ScAgPd4 (F-43m); ML-r2SCAN; reflectivity for light of wavelength 550 nm 59.3 %